Learned estimates of DFT results for known or invented materials:

SnSb₂Te₄(0001)/CoSi(110) | ML-r2SCAN+rVV10 (remark: this method failed a lab check) | ideal work of separation: 0.86 J/m²
Gd₃BiO₃(201̄)/LaCuOSe(100) | ML-r2SCAN+rVV10 (remark: this method failed a lab check) | ideal work of separation: 1.14 J/m²
SrMg(100)/Ba₂HfS₄(001) | ML-r2SCAN+rVV10 (remark: this method failed a lab check) | ideal work of separation: 0.87 J/m²
NiSb(101̄0)/body-centered cubic W(110) | ML-r2SCAN+rVV10 (remark: this method failed a lab check) | ideal work of separation: 2.91 J/m²
BaTe₂(100)/t-HfO₂(100), coincidence cell 2 | ML-r2SCAN+rVV10 (remark: this method failed a lab check) | ideal work of separation: 0.87 J/m²
ilmenite-type CaSnO₃(0001)/LiZnP(110) | ML-r2SCAN+rVV10 (remark: this method failed a lab check) | ideal work of separation: 0.79 J/m²
P63mc ZnO(10-10) on Pnma BaSi2O5(100) | ML-r2SCAN+rVV10 (remark: this method failed a lab check) | ideal work of separation: 0.86 J/m²
As₂Te₃(201)/Sb₂S₃(100) | ML-r2SCAN+rVV10 (remark: this method failed a lab check) | ideal work of separation: 0.24 J/m²